Machine-learning estimates, not calculations

formula; functional; remark; result
F-43m AlP(110) on Pm-3m RbAu(110); ML-r2SCAN+rVV10; -; separation work 0.87 J/m²
cubic sodium(100)/cubic VTc(110) stack; ML-r2SCAN+rVV10; -; separation work 1.25 J/m²
P213 PdGa(110) on P-1 Mg2V2O7(010); ML-r2SCAN+rVV10; this method failed a lab check: work of separation; separation work 0.64 J/m²
cubic Co2MnSi(111)/rhombohedral indium monoselenide (0001) stack; ML-r2SCAN+rVV10; this method failed a lab check: work of separation; separation work 1.54 J/m²
Co(0001) on MoB(112) (α-MoB structure); ML-r2SCAN+rVV10; this method has passed no lab check, and failed one on pairs that react; ideal work of separation (W_sep) 4.24 J/m²
strontium(111) coating on titanium disilicide (010) (C49 type); ML-r2SCAN+rVV10; this method has passed no lab check, and failed one on pairs that react; ideal work of separation (W_sep) 1.81 J/m²
cubic HfRu(110)/cubic palladium diantimonide (110) stack; ML-r2SCAN+rVV10; -; separation work 2.99 J/m²
hexagonal scandium monotelluride (10-13)/rhombohedral Sb2TeSe2(0001) stack; ML-r2SCAN+rVV10; this method failed a lab check: work of separation; separation work 1.36 J/m²
orthorhombic zirconium disilicide (021)/cubic magnesium oxide (100) stack; ML-r2SCAN+rVV10; this method failed a lab check: work of separation; separation work 0.67 J/m²
rhenium(0001) coating on orthorhombic perovskite-structured lanthanum indate (010); ML-r2SCAN+rVV10; this method failed a lab check: a work of adhesion's change between two substrates; ideal work of separation (W_sep) 2.52 J/m²
hexagonal tantalum disulfide (0001)/orthorhombic LaAsTe(001) stack; ML-r2SCAN+rVV10; this method failed a lab check: work of separation; separation work 0.81 J/m²
hexagonal tungsten mononitride (10-10)/cubic LuMg(100) stack; ML-r2SCAN+rVV10; -; separation work 3.46 J/m²